ML estimates

At the ML-GGA-PBEsol level, a (10-11)-oriented surface of Hf3Mo6C8 [P-31m] shows a surface energy γ of 2.45 J/m². At the ML-r²SCAN level, the interface between Au2Pb and 4H-SiC (0001) shows a specific interface energy γi of 1.36 J/m². At the ML-r²SCAN level, copper containing dissolved selenium at 650 kelvin shows a GB segregation free energy of -0.81 eV. At the ML-r²SCAN level, amorphous TiSiMgOx (Ti:Si:Mg = 38:35:27) (remark: a learned potential made the glass) shows a predicted gap with tail states of 3.09 eV. At the ML-HSE level, ordered Rb0.75K0.25F [Cmmm] shows a predicted energy gap of 7.66 eV. At the ML-r²SCAN level, the a-HfO2/crystalline Hf3VN4 interface, with 7 O/nm² at the interface (remark: a learned potential made the glass; this method failed a lab check) shows an effective work function of 4.48 eV. At the ML-r²SCAN level, copper containing dissolved scandium at 750 kelvin shows a GB segregation free energy of -0.79 eV. According to an ML model of a dielectric-dependent hybrid + spin-orbit coupling, the KxNa1−xNbO3 (x = 0.5)/BiGaO3 heterojunction, coherently strained to (001)-oriented LaAl0.25In0.75O3 (remark: this method failed a lab check) has a conduction-band edge of BiGaO3 above that of K0.5Na0.5NbO3 of 0.71 eV.